Machine-learning estimates, not calculations

The Cu_Hf-Re_Hf complex in monoclinic hafnium oxide was studied in estimated HSE06 (remark: shallow levels aren't counted), where its (0/+) donor level above the valence band equals 2.11 eV.
The Hf_Al-Sc_Al complex in sapphire (alumina) was studied in ML-estimated HSE06 (remark: shallow levels aren't counted), where its (2-/-) double acceptor level above the valence band equals 7.87 eV.